Surrogate-model predictions

Formula & Space group & Case & Method & Remark & Result \\
\hline
ferroelectric orthorhombic HfO2 & - & extra Cu atom between lattice sites next to Te substituting for O & ML-HSE06 & shallow levels aren't counted & location of ε(+7/+6) above the valence band edge 0.45 eV \\
silicon & - & first-neighbour pair formed by one Pd atom in place of a host Si atom and Te occupying one Si site & ML-HSE06 & shallow levels aren't counted & position of the +1/0 level above the VBM 0.69 eV \\
α-quartz SiO2 & - & Lu_Si substitutional defect in the first coordination shell of the Ag_Si substitutional defect & estimated HSE06 & shallow levels aren't counted & +1/0 charge-state transition energy above the VBM 0.63 eV \\
bixbyite Sc2O3 & - & complex of iron replacing a scandium atom and a chlorine atom at an interstitial site & ML-HSE06 & shallow levels aren't counted & ε(+1/0) referenced to the valence band edge 2.66 eV \\
wurtzite ZnO & - & Ni substituting for Zn directly beside one Sn atom in place of a host Zn atom & ML-estimated HSE06 & shallow levels aren't counted & +1/0 level relative to the VBM 2.39 eV \\
bulk 2H-MoS2 & - & single Si atom replacing S immediately neighbouring C substituting for S & ML-predicted HSE06 & shallow levels aren't counted & location of ε(0/-1) above the valence band edge 0.87 eV \\
4H-SiC & P63mc & As_Si-In_Si pair & ML-HSE06 & shallow levels aren't counted & energy of the +1/0 transition above the valence band top 0.02 eV \\
alpha-quartz GeO2 & - & complex of an extra Ge atom between lattice sites and a single Cd atom replacing Ge at nearest-neighbour separation & surrogate HSE06 & shallow levels aren't counted & transition level above valence band (+2/+1) 0.79 eV \\
θ-Al2O3 & - & Mg on Al's site next to Na on Al's site & ML-HSE06 & shallow levels aren't counted & position of the 0/-1 level above the VBM 1.05 eV \\
wurtzite GaN & P63mc & C_Ga-C_i pair & surrogate HSE06 & shallow levels aren't counted & thermodynamic charge transition level (0/-1) from the valence band 3.17 eV \\